Values estimated by a neural network for materials that may not exist.

KFrHgSe2 (P2/c) by ML-r2SCAN+rVV10 => mh* 1.86 m_0
In0.0625Al0.25Ga0.6875As/Si0.125Ge0.875 on GaAs(001) by ML-HSE06 with spin–orbit coupling (remark: this method failed a lab check) => conduction band discontinuity ΔEc (positive if higher in Si0.125Ge0.875) -0.09 eV